Machine-learning estimates, not calculations

Task: estimate the surrogate HSE result for interstitial Cu next to interstitial O in α-Al2O3 [R-3c].
Answer: binding energy E_b (Cu(i)^{+1} + O(i)^{-2} -> (Cu(i)-O(i))^{-1}, isolated defects minus complex) 1.38 eV

Q: What does ML-estimated HSE give for the W–Ag complex (WHf–AgHf) in monoclinic HfO2?
A: The binding energy E_b (neutral pair from neutral constituents, isolated defects minus complex) is 4.88 eV.